| Crystal | Symmetry | Case | Theory | Remark | Result |
|---|---|---|---|---|---|
| CuV2O6 | C2/c | - | ML-r2SCAN+U | - | incompressibility 50 GPa |
| PtSn₂ on AlN (0001) | - | - | ML-r2SCAN with HSE06 band edges | this method failed a lab check | n-type Schottky barrier height 2.6 eV |
| Ca3Mg2Sb2Te2 | R-3m | neutral Te vacancy, Te-rich | ML-r2SCAN+rVV10 | - | defect formation energy 4.7 eV |
| junction between Ba₀.₅Pb₀.₅TiO₃ and Ba₀.₅Sr₀.₅TiO₃ on a (001) SrHfO₃ substrate | - | - | an ML model of a dielectric-dependent hybrid+SOC | this method failed a lab check | conduction band offset of Ba₀.₅Sr₀.₅TiO₃ with respect to Ba₀.₅Pb₀.₅TiO₃ 0.1 eV |
| junction between LaSc₀.₅Y₀.₅O₃ and PbSnO₃ on a (001) Sr₀.₅Ca₀.₅HfO₃ substrate | - | - | an ML model of a dielectric-dependent hybrid+SOC | this method failed a lab check | conduction band offset of PbSnO₃ with respect to LaSc₀.₅Y₀.₅O₃ -3.0 eV |
| RhPb₂ on Si (110) | - | - | ML-r2SCAN with HSE06 band edges | this method failed a lab check | n-type Schottky barrier height 0.6 eV |
| amorphous SiO2/HfO2 with an oxide layer of 50% Sc and 50% Nb | - | - | ML-r²SCAN | a learned potential made the glass; this method failed a lab check; the HfO2 is largely crystalline | gate threshold voltage shift -0.11 V |
| C16H28BeN2O10S4 | P-1 | - | ML-r2SCAN+rVV10 | - | average electron effective mass 8 m_e |
| amorphous Ga₇S₁₄Se₇₉ | - | - | ML-r2SCAN+rVV10 | a learned potential made the glass | formation energy 0.0 eV per atom |
| a-Nb₀.₈Sn₀.₂O₂.₀₆N₀.₂₃ on GaN | - | - | ML-r2SCAN with hybrid band edges | a learned potential made the glass; this method failed a lab check | ΔEc (Nb₀.₈Sn₀.₂O₂.₀₆N₀.₂₃ relative to GaN) 0.4 eV |
| R3̄m Bi₂Te₂Se (0001)/Pmc2₁ AlGaN₂ (010) [wurtzite (10-10)] | - | - | ML-r2SCAN+rVV10 | this method failed a lab check | work of separation per unit area 0.4 J m⁻² |
| ordered Na₀.₇₅Li₀.₂₅BC₂O₆ | C2 | - | ML-r²SCAN | - | incompressibility 41 GPa |
| Be₇SiN₆ | C222 | temperature: 300 | ML-r²SCAN | - | directionally averaged lattice thermal conductivity κl at room temperature for a monoisotopic composition (Peierls–Boltzmann equation, r2SCAN) 45 W/m·K |
| Sr₆ZrO₈ | Fm3̄m | strontium interstitial, in the growth regime where the defect forms most readily | ML-r2SCAN with HSE06 band edges | further charges may be stable | midgap formation energy -2.2 eV |
| Sc₆MgMn₂ | Immm | - | ML-r²SCAN | - | ΔEf 0.0 eV per atom |
| Sr₂MgBiSb | Cmc2₁ | tin incorporated on the bismuth sublattice, in the growth regime where the defect forms most readily | ML-r2SCAN+rVV10 with HSE06 band edges | further charges may be stable | midgap formation energy 0.4 eV |